Output of a DFT surrogate for possibly hypothetical materials (not calculations):

Calculations on a-TiNbOx (Ti:Nb = 87:13) with ML-r²SCAN (remark: a learned potential made the glass) yield a static relative permittivity of 32. Calculations on a-Si3N (mass density 2.402 g cm⁻³) with ML-r²SCAN (remark: a learned potential made the glass) yield a static relative permittivity of 15. Calculations on amorphous Se81Y12Zn7 oxide with ML-r²SCAN (remark: a learned potential made the glass) yield a static relative permittivity of 10. With ML-r²SCAN, we obtain for a-Al0.52Lu0.38Ca0.1Ox (remark: a learned potential made the glass) a static relative permittivity of 11. With ML-r²SCAN, we obtain for a-Si0.59Ba0.21La0.2Ox (remark: a learned potential made the glass) a static relative permittivity of 10. Calculations on amorphous Sb81Mg19 oxide with ML-r²SCAN (remark: a learned potential made the glass) yield a static relative permittivity of 14. With ML-r²SCAN, we obtain for a-As–Te–S (4 at.% As, 56 at.% Te and 40 at.% S) (remark: a learned potential made the glass) a static relative permittivity of 25. With ML-r²SCAN, we obtain for a-Hf0.48Zr0.34La0.18Ox (remark: a learned potential made the glass) a static relative permittivity of 22. With ML-r²SCAN, we obtain for a-Sn–Te–Se (43 at.% Sn, 37 at.% Te and 20 at.% Se) (remark: a learned potential made the glass) a static relative permittivity of 39. Calculations on a-Hf0.61La0.32Ti0.07Ox with ML-r²SCAN (remark: a learned potential made the glass) yield a static relative permittivity of 21. Calculations on a-Hf0.63Sr0.21Ta0.09Ti0.07Ox with ML-r²SCAN (remark: a learned potential made the glass) yield a static relative permittivity of 17. With ML-r²SCAN, we obtain for amorphous Mo36B32Y32 oxynitride with 38% N (remark: a learned potential made the glass) a static relative permittivity of 17. With ML-r²SCAN, we obtain for a-Ge0.35Si0.32W0.28Ti0.05Ox (remark: a learned potential made the glass) a static relative permittivity of 6.1. With ML-r²SCAN, we obtain for amorphous Se51H31W18 oxide (remark: a learned potential made the glass) a static relative permittivity of 10. Calculations on amorphous Sn46Ga24Zn22In8 oxide with ML-r²SCAN (remark: a learned potential made the glass) yield a static relative permittivity of 14. Calculations on a-Al–B–H (68 at.% Al, 28 at.% B and 4 at.% H, mass density 2.071 g cm⁻³) with ML-r²SCAN (remark: a learned potential made the glass) yield a static relative permittivity of 16. With ML-r²SCAN, we obtain for amorphous Si71Mo29 oxide (remark: a learned potential made the glass) a static relative permittivity of 5.4. With ML-r²SCAN, we obtain for amorphous S88Pb12 oxide (remark: a learned potential made the glass) a static relative permittivity of 8. With ML-r²SCAN, we obtain for a-W0.35Zn0.35In0.3Ox (remark: a learned potential made the glass) a static relative permittivity of 14. Calculations on amorphous Si81Ca19 oxynitride with 16% N with ML-r²SCAN (remark: a learned potential made the glass) yield a static relative permittivity of 6.4. With ML-r²SCAN, we obtain for a-SiBH (atomic ratio Si:B:H = 33:61:6, mass density 2.212 g cm⁻³) (remark: a learned potential made the glass) a static relative permittivity of 18. With ML-r²SCAN, we obtain for a-La0.53Zr0.24Pb0.23Ox (remark: a learned potential made the glass) a static relative permittivity of 24. With ML-r²SCAN, we obtain for amorphous Ta52Ni48 oxide (remark: a learned potential made the glass) a static relative permittivity of 17. With ML-r²SCAN, we obtain for a-Sn0.35Zn0.29Mg0.25Ga0.11Ox (remark: a learned potential made the glass) a static relative permittivity of 13.